Within ML-r2SCAN+rVV10, KGaSn₂As₆ (space group R3) is found to have an E_coh (SOC) of 3.08 eV per atom.
Within ML-DFT (r2SCAN), ScV3Zn2PPd14Rh (space group P4/nmm) is found to have an E_coh (SOC) of 4.45 eV per atom.
Within ML-DFT (r2SCAN), Sc₄HfAg₁₂ (space group Im3̄m) is found to have an E_coh (SOC) of 3.46 eV per atom.
Ba₂NaGaBi₂ (space group Cmm2) was studied in ML-r2SCAN+rVV10, where its E_coh (SOC) equals 2.87 eV per atom.
Li₂₂GaSb₄H₈PbF₁₅ (space group P1̄) was studied in ML-r2SCAN+rVV10, where its E_coh (SOC) equals 3.59 eV per atom.
La₈VPt₂ (space group C2/m) was studied in ML-DFT (r2SCAN), where its E_coh (SOC) equals 4.58 eV per atom.
K₃Pt₉C₅ (space group P6₃/mmc) was studied in ML-DFT (r2SCAN), where its E_coh (SOC) equals 5.26 eV per atom.
Co3Ni2Pt2 (space group C2/m) was studied in ML-DFT (r2SCAN), where its E_coh (SOC) equals 4.82 eV per atom.
FeRuMg (space group P4/nmm) was studied in ML-DFT (r2SCAN), where its E_coh (SOC) equals 4.20 eV per atom.
CsLi₁₄Tl₂₇ (space group P6̄2m) was studied in ML-DFT (r2SCAN), where its E_coh (SOC) equals 1.83 eV per atom.
Rb₆Sc₂S₇ (space group P2₁2₁2₁) was studied in ML-r2SCAN+rVV10, where its E_coh (SOC) equals 3.89 eV per atom.
SrSbS (space group Pmn2₁) was studied in ML-DFT (r2SCAN), where its E_coh (SOC) equals 3.83 eV per atom.